At the ML-DFT-r2SCAN level, Ta3Te2SeS in C2/m (remark: probably metallic, and in good metals electrons carry most of the heat) shows a minimum lattice contribution to the thermal conductivity of 0.58 W/(m K).
At the ML-r2SCAN+rVV10 level, Mg3SiPN5 in P1 shows a minimum lattice contribution to the thermal conductivity of 2.4 W/(m K).
At the ML-DFT-r2SCAN level, Mg3Ni2Sn in Fd-3m (remark: probably metallic, and in good metals electrons carry most of the heat) shows a minimum lattice contribution to the thermal conductivity of 1.0 W/(m K).
According to ML-DFT-r2SCAN, Mn9ZnSi2 in P4/mmm (remark: probably metallic, and in good metals electrons carry most of the heat) has a minimum lattice contribution to the thermal conductivity of 1.2 W/(m K).
At the ML-DFT-r2SCAN level, Y10NiZn3 in P6_3/mmc (remark: probably metallic, and in good metals electrons carry most of the heat) shows a minimum lattice contribution to the thermal conductivity of 0.53 W/(m K).
At the ML-DFT-r2SCAN level, Ca2Au2Ga3 in C2/m (remark: probably metallic, and in good metals electrons carry most of the heat) shows a minimum lattice contribution to the thermal conductivity of 0.56 W/(m K).
At the ML-DFT-r2SCAN level, NiRh4Si2 in R-3m (remark: probably metallic, and in good metals electrons carry most of the heat) shows a minimum lattice contribution to the thermal conductivity of 1.2 W/(m K).
According to ML-DFT-r2SCAN, Sc6CrBiS in P-62m (remark: probably metallic, and in good metals electrons carry most of the heat) has a minimum lattice contribution to the thermal conductivity of 0.80 W/(m K).
According to ML-DFT-r2SCAN, La2YSi6SbPd4 in Pm (remark: probably metallic, and in good metals electrons carry most of the heat) has a minimum lattice contribution to the thermal conductivity of 0.80 W/(m K).
According to ML-DFT-r2SCAN, La3Co4Cu2 in C2/m (remark: probably metallic, and in good metals electrons carry most of the heat) has a minimum lattice contribution to the thermal conductivity of 0.57 W/(m K).
According to ML-DFT-r2SCAN, CuMo2NbO8 in C2/c has a minimum lattice contribution to the thermal conductivity of 1.3 W/(m K).
At the ML-DFT-r2SCAN level, CaBaPt4Sn2 in R-3m (remark: probably metallic, and in good metals electrons carry most of the heat) shows a minimum lattice contribution to the thermal conductivity of 0.44 W/(m K).
According to ML-DFT-r2SCAN, Sc6Mg2Zn in I4/mmm (remark: probably metallic, and in good metals electrons carry most of the heat) has a minimum lattice contribution to the thermal conductivity of 0.83 W/(m K).
According to ML-DFT-r2SCAN, Y6IrSe2 in P-62m (remark: probably metallic, and in good metals electrons carry most of the heat) has a minimum lattice contribution to the thermal conductivity of 0.57 W/(m K).
At the ML-DFT-r2SCAN level, Li2Nb4O7(SeO3)4 in P-1 shows a minimum lattice contribution to the thermal conductivity of 1.1 W/(m K).
According to ML-r2SCAN+rVV10, AuSnH10 in P-1 has a minimum lattice contribution to the thermal conductivity of 0.55 W/(m K).
At the ML-DFT-r2SCAN level, Fr2O(TeO3) in P3m1 shows a minimum lattice contribution to the thermal conductivity of 0.32 W/(m K).
At the ML-DFT-r2SCAN level, InGaSeS2 in Cmc2_1 shows a minimum lattice contribution to the thermal conductivity of 0.53 W/(m K).
At the ML-DFT-r2SCAN level, Mg3B2Al9 in Immm (remark: probably metallic, and in good metals electrons carry most of the heat) shows a minimum lattice contribution to the thermal conductivity of 1.3 W/(m K).
At the ML-DFT-r2SCAN level, Ga12CoNi2Ir10Pd5 in C2/m (remark: probably metallic, and in good metals electrons carry most of the heat) shows a minimum lattice contribution to the thermal conductivity of 0.9 W/(m K).
According to ML-DFT-r2SCAN, Ca3FeO6 in R-3 (remark: probably metallic, and in good metals electrons carry most of the heat) has a minimum lattice contribution to the thermal conductivity of 1.3 W/(m K).
At the ML-DFT-r2SCAN level, Cr5Fe2Si3B in Iba2 (remark: probably metallic, and in good metals electrons carry most of the heat) shows a minimum lattice contribution to the thermal conductivity of 1.8 W/(m K).
According to ML-DFT-r2SCAN, TaIr3PtAu in C2/m (remark: probably metallic, and in good metals electrons carry most of the heat) has a minimum lattice contribution to the thermal conductivity of 0.82 W/(m K).
At the ML-DFT-r2SCAN level, YNiF5 in C2 shows a minimum lattice contribution to the thermal conductivity of 1.1 W/(m K).